Crystal  Theory  Interface energy [J m⁻²]
ZrAg/AlAs(001) metal-semiconductor junction  ML-r²SCAN  -0.08